Approximate values from a learned model for real and hypothetical materials (not calculations).

ML-DFT-r2SCAN run on GaAs (space group #216), Ga and As on each other's sites, charge: 0 finished: formation energy of a close antisite pair = 2.3 eV
ML-DFT-r2SCAN run on LaCuOS (space group #129), Cu and La on each other's sites, charge: 0 finished: formation energy of a close antisite pair = 6.7 eV
ML-DFT-r2SCAN run on WNi3 (space group #194), Ni and W on each other's sites, charge: 0 finished: formation energy of a close antisite pair = 1.9 eV
ML-r2SCAN+rVV10 run on BaAuSb (space group #194), Au and Sb on each other's sites, charge: 0 finished: formation energy of a close antisite pair = 1.8 eV
ML-r2SCAN+rVV10 run on Te25As3S2Br5 (space group Cmcm), As and Br on each other's sites, charge: 0 finished: formation energy of a close antisite pair = 0.8 eV
ML-DFT-r2SCAN run on CoSb2 (space group #14), Sb and Co on each other's sites, charge: 0 finished: formation energy of a close antisite pair = 4.4 eV
ML-r2SCAN+rVV10 run on MnS (space group #194), Mn and S on each other's sites, charge: 0 finished: formation energy of a close antisite pair = 8.4 eV
ML-DFT-r2SCAN run on Bi3RuO7 (space group #36), Bi and Ru on each other's sites, charge: 0 finished: formation energy of a close antisite pair = 1.6 eV
ML-DFT-r2SCAN run on HfTi6NiS3O24 (space group #4), Ni and Hf on each other's sites, charge: 0 finished: formation energy of a close antisite pair = 1.1 eV
ML-DFT-r2SCAN run on YSeF (space group P321), F and Se on each other's sites, charge: 0 finished: formation energy of a close antisite pair = 2.4 eV
ML-r2SCAN+U run on Mg6Cr5Cd4Sb5O30 (space group P312), Cr and Sb on each other's sites, charge: 0 finished: formation energy of a close antisite pair = 1.1 eV
ML-DFT-r2SCAN run on LaCuSi (space group #194), Cu and Si on each other's sites, charge: 0 finished: formation energy of a close antisite pair = 0.8 eV
ML-DFT-r2SCAN run on Sc6Mn2Sn (space group #71), Mn and Sn on each other's sites, charge: 0 finished: formation energy of a close antisite pair = 0.6 eV
ML-DFT-r2SCAN run on Ni9IrPt2 (space group #123), Ni and Pt on each other's sites, charge: 0 finished: formation energy of a close antisite pair = -0.1 eV
ML-r2SCAN+rVV10 run on ZnAlSbTe (space group #160), Zn and Sb on each other's sites, charge: 0 finished: formation energy of a close antisite pair = 2.9 eV
ML-DFT-r2SCAN run on V2GeS (space group #194), Ge and V on each other's sites, charge: 0 finished: formation energy of a close antisite pair = 3.6 eV
ML-DFT-r2SCAN run on MnIn3 (space group #136), In and Mn on each other's sites, charge: 0 finished: formation energy of a close antisite pair = 1.3 eV
ML-DFT-r2SCAN run on Cu2FeSnSe4 (space group I-42m), Cu and Fe on each other's sites, charge: 0 finished: formation energy of a close antisite pair = 0.2 eV
ML-r2SCAN+rVV10 run on Sc7Sb23Te42Se3 (space group #9), Sb and Sc on each other's sites, charge: 0 finished: formation energy of a close antisite pair = 0.0 eV
ML-DFT-r2SCAN run on ordered Hf0.5Zr0.5O2 (space group #115), Hf and Zr on each other's sites, charge: 0 finished: formation energy of a close antisite pair = 0.0 eV
ML-DFT-r2SCAN run on LaCoAl3 (space group #107), Al and Co on each other's sites, charge: 0 finished: formation energy of a close antisite pair = 0.5 eV
ML-DFT-r2SCAN run on Sr2AlSbO5 (space group Pna21), Sb and Al on each other's sites, charge: 0 finished: formation energy of a close antisite pair = 2.1 eV
ML-r2SCAN+U run on MgNiSb2O7 (space group P-1), Sb and Mg on each other's sites, charge: 0 finished: formation energy of a close antisite pair = 1.6 eV
ML-DFT-r2SCAN run on Ta4Ti4In11Ni11Te2 (space group #197), Ta and Te on each other's sites, charge: 0 finished: formation energy of a close antisite pair = 2.4 eV
ML-DFT-r2SCAN run on PdGa5 (space group #140), Pd and Ga on each other's sites, charge: 0 finished: formation energy of a close antisite pair = 0.8 eV
ML-DFT-r2SCAN run on PtTcO4 (space group #109), Pt and Tc on each other's sites, charge: 0 finished: formation energy of a close antisite pair = 0.3 eV
ML-DFT-r2SCAN run on Ag3Ga2AlSe6 (space group #82), Al and Ga on each other's sites, charge: 0 finished: formation energy of a close antisite pair = 0.0 eV
ML-DFT-r2SCAN run on Bi2Te3O12 (space group P-3m1), Te and Bi on each other's sites, charge: 0 finished: formation energy of a close antisite pair = 2.9 eV
ML-DFT-r2SCAN run on Sr6Mg23In (space group #225), In and Mg on each other's sites, charge: 0 finished: formation energy of a close antisite pair = 0.1 eV
ML-DFT-r2SCAN run on Mn2CoGe (space group #44), Co and Mn on each other's sites, charge: 0 finished: formation energy of a close antisite pair = 0.1 eV
ML-DFT-r2SCAN run on Ba2AgSbO6 (space group #87), Ba and Sb on each other's sites, charge: 0 finished: formation energy of a close antisite pair = 5.4 eV
ML-DFT-r2SCAN run on MgNiAs (space group #62), Ni and Mg on each other's sites, charge: 0 finished: formation energy of a close antisite pair = 1.8 eV